At the ML-DFT (r2SCAN) level, BMgPd4Zn2 in P4/mmm shows a rms Fermi velocity of 6.84 ×10⁵ m/s.

According to ML-DFT (r2SCAN), Zr2Mn3Ru in R-3m, rhombohedral has an interband ε2 (0.5 eV) of 69.

According to ML-DFT (r2SCAN), Hf5B3Bi2 in I4/mmm has a volume of 18.6 Å³ per atom.

According to ML-DFT (r2SCAN), Hf13Pd5Ag2 in P4/mmm, tetragonal has a resistivity times mean free path of 17.5 ×10⁻¹⁶ Ω m².

At the ML-DFT (r2SCAN) level, Ca2Rh3Au in R-3m shows a states at Fermi level of 0.62 per eV per atom.

At the ML-DFT (r2SCAN) level, Sc2Nb2Ni2Pd5Au5 in Cmcm shows a sunlight absorbed by an opaque piece of 41.4 %.

According to ML-DFT (r2SCAN), La2Y2Ho3Ga3 in P4/mbm, tetragonal has an elastic constant (C66) of 34.7 GPa.

At the ML-DFT (r2SCAN) level, V2ReNi9 in P4/mmm shows a reflectance (633 nm) of 66.1 %.

At the ML-r2SCAN+U level, CdFe2O4 in Fd-3m, cubic shows a vibrational free energy (600 K) of -57 meV/atom.

At the ML-DFT (r2SCAN) level, Ca14Cu11PdPt8 in P-3m1, trigonal shows an elastic constant (C11) of 111 GPa.

According to ML-r2SCAN with HSE06 band edges, substitutional tin on the lithium site in β-LiAsSe2 (at the allowed chemical potentials that minimize its formation energy) (remark: further charges may be stable) has a formation energy with Fermi level at valence band top (charge +1) of -0.17 eV.

At the ML-r2SCAN+rVV10 with HSE06 band edges level, the Fm-3m NiSi2 (111)/R-3m RbErS2 (0001) contact (remark: this method failed a lab check; 4f levels left out) shows a hole barrier of 0.26 eV.